Values estimated by a neural network for possibly hypothetical materials.

Ca3MoN3(20-21) [P63/m]; ML-GGA-PBEsol; work function Φ 2.68 eV
Li4Pb3O8 [R-3m], V_O^× center, O-rich; ML-r²SCAN+U; E_f 1.64 eV
AmZnSbO [P4/nmm]; ML-r²SCAN, quasi-harmonic to first order; α_V/3 at 300 K (r2SCAN) 15.2 ×10⁻⁶ K⁻¹
GaN covered by amorphous Ge0.8Ta0.2O2.1; ML-r²SCAN with hybrid band edges (remark: a learned potential made the glass; this method failed a lab check); CBO (Ge0.8Ta0.2O2.1 minus GaN) 1.26 eV
NiPt5In2 [I4/mmm]; ML-r²SCAN; rigidity modulus 70 GPa
interface of InGaAs (In fraction 0.5) with HgCdS (Hg fraction 0.5), pseudomorphic on InP(001); ML-HSE06 + SOC (remark: this method failed a lab check); CBM of Hg0.5Cd0.5S relative to In0.5Ga0.5As -0.38 eV
Sb3Cu [Pm-3m]; ML-r²SCAN; room-temperature resistivity 14.3 micro-ohm cm
ML MoS2 supported on Sb(0001); ML-r²SCAN+rVV10 with HSE06 band edges (remark: this method failed a lab check); barrier height Φ_Bn 0.21 eV
Sr-terminated SrZrO3(101) with a Nb(110) overlayer; ML-r²SCAN+rVV10 with HSE06 band edges; barrier height Φ_Bn 0.84 eV
Y2Pt9Sn [P4/mmm], (112) surface; ML-r²SCAN; γ_surf 1.63 J/m²
Fe2BeSi [Fm-3m]; ML-r²SCAN; ω_p 5.19 eV
NaCl(001) with a Ni(001) overlayer; ML-r²SCAN+rVV10 with HSE06 band edges; barrier height Φ_Bn 2.39 eV